{"compound": "tetragonal KRb3LiLuMg2Sb4", "space_group": "#99", "method": "ML-r2SCAN+rVV10 and r2SCAN", "maximum shear piezoelectric coefficient d [pC/N]": 5.3}
{"compound": "rhombohedral calcium cadmium selenide Ca4CdSe5", "space_group": "#160", "method": "ML-r2SCAN+rVV10 and r2SCAN", "maximum shear piezoelectric coefficient d [pC/N]": 22.8}
{"compound": "orthorhombic ordered Mg0.75Cd0.25Te", "space_group": "#31", "method": "ML-r2SCAN", "maximum shear piezoelectric coefficient d [pC/N]": 10.0}
{"compound": "Na10SrBi12", "space_group": "I-43m", "method": "ML-r2SCAN", "maximum shear piezoelectric coefficient d [pC/N]": 9.0}
{"compound": "orthorhombic scandium magnesium tantalum nitride ScMg2TaN4", "space_group": "#31", "method": "ML-r2SCAN", "maximum shear piezoelectric coefficient d [pC/N]": 25.4}
{"compound": "cubic lithium bismuth oxide Li3BiO3", "space_group": "#217", "method": "ML-r2SCAN", "maximum shear piezoelectric coefficient d [pC/N]": 0.58}
{"compound": "rhombohedral TlZn2(BO3)I2", "space_group": "#155", "method": "ML-r2SCAN", "maximum shear piezoelectric coefficient d [pC/N]": 4.7}
{"compound": "monoclinic calcium bismuth gallium oxide CaBi2Ga2O7", "space_group": "#5", "method": "ML-r2SCAN", "maximum shear piezoelectric coefficient d [pC/N]": 23.0}
{"compound": "Zn4Te2SeS", "space_group": "I-42m", "method": "ML-r2SCAN+rVV10 and r2SCAN", "maximum shear piezoelectric coefficient d [pC/N]": 0.79}
{"compound": "tetragonal silver gold aluminum telluride AgAuAl2Te4", "space_group": "#82", "method": "ML-r2SCAN+rVV10 and r2SCAN", "maximum shear piezoelectric coefficient d [pC/N]": 6.4}
{"compound": "Eu3Bi5O12", "space_group": "I-43m", "method": "ML-r2SCAN and HSE06", "maximum shear piezoelectric coefficient d [pC/N]": 2.85}
{"compound": "monoclinic zinc strontium lead fluoride ZnSrPbF6", "space_group": "#5", "method": "ML-r2SCAN+U and HSE06", "maximum shear piezoelectric coefficient d [pC/N]": 35}
{"compound": "triclinic ZnIn2Te3Se", "space_group": "#1", "method": "ML-r2SCAN+rVV10 and r2SCAN", "maximum shear piezoelectric coefficient d [pC/N]": 7.3}
{"compound": "orthorhombic vanadium iron oxide VFe2O7", "space_group": "#43", "method": "ML-r2SCAN+U and HSE06", "maximum shear piezoelectric coefficient d [pC/N]": 15.3}
{"compound": "orthorhombic Ca2MgSbAs", "space_group": "#36", "method": "ML-r2SCAN+rVV10 and r2SCAN", "maximum shear piezoelectric coefficient d [pC/N]": 12.1}
{"compound": "orthorhombic BaCaMgAsP", "space_group": "#36", "method": "ML-r2SCAN+rVV10 and r2SCAN", "maximum shear piezoelectric coefficient d [pC/N]": 25.1}
{"compound": "orthorhombic ScSbSeS", "space_group": "#18", "method": "ML-r2SCAN+rVV10 and r2SCAN", "maximum shear piezoelectric coefficient d [pC/N]": 5.7}
{"compound": "Ni2PSbO6", "space_group": "R3", "method": "ML-r2SCAN+U and HSE06", "maximum shear piezoelectric coefficient d [pC/N]": 24.2}
{"compound": "triclinic indium niobium oxide In7Nb3O18", "space_group": "#1", "method": "ML-r2SCAN", "maximum shear piezoelectric coefficient d [pC/N]": 18.9}
{"compound": "tetragonal ordered Zn0.5Cd0.5SiAs2", "space_group": "#82", "method": "ML-r2SCAN", "maximum shear piezoelectric coefficient d [pC/N]": 2.18}
{"compound": "Pb3ZrTi2O9", "space_group": "Pmm2", "method": "ML-r2SCAN", "maximum shear piezoelectric coefficient d [pC/N]": 201}
{"compound": "monoclinic VP2O7", "space_group": "#4", "method": "ML-r2SCAN+U and HSE06", "maximum shear piezoelectric coefficient d [pC/N]": 8.5}
{"compound": "tetragonal silver beryllium tin telluride Ag2BeSnTe4", "space_group": "#82", "method": "ML-r2SCAN+rVV10 and r2SCAN", "maximum shear piezoelectric coefficient d [pC/N]": 5.2}
{"compound": "cubic magnesium beryllium sulfide MgBe3S4", "space_group": "#215", "method": "ML-r2SCAN+rVV10 and r2SCAN", "maximum shear piezoelectric coefficient d [pC/N]": 2.52}
{"compound": "orthorhombic strontium indate (SrIn2O4)", "space_group": "#36", "method": "ML-r2SCAN+U and HSE06", "maximum shear piezoelectric coefficient d [pC/N]": 19.5}
{"compound": "monoclinic nickel aluminum oxide Ni3Al14O24", "space_group": "#8", "method": "ML-r2SCAN", "maximum shear piezoelectric coefficient d [pC/N]": 1.47}
{"compound": "tetragonal Cd4Te2BaS", "space_group": "#121", "method": "ML-r2SCAN+rVV10 and r2SCAN", "maximum shear piezoelectric coefficient d [pC/N]": 24.1}
{"compound": "hexagonal scandium manganese gallium sulfide Sc3MnGaS7", "space_group": "#173", "method": "ML-r2SCAN and HSE06", "maximum shear piezoelectric coefficient d [pC/N]": 10.1}
{"compound": "Mg3HgO4", "space_group": "Pmn21", "method": "ML-r2SCAN", "maximum shear piezoelectric coefficient d [pC/N]": 20.9}
{"compound": "B2TlSbO6", "space_group": "R3", "method": "ML-r2SCAN+U and HSE06", "maximum shear piezoelectric coefficient d [pC/N]": 7.9}
{"compound": "K3Sr3GaP4", "space_group": "P63mc", "method": "ML-r2SCAN+rVV10 and r2SCAN", "maximum shear piezoelectric coefficient d [pC/N]": 9.0}
{"compound": "monoclinic Zr8CoCl3O24", "space_group": "#4", "method": "ML-r2SCAN", "maximum shear piezoelectric coefficient d [pC/N]": 14.4}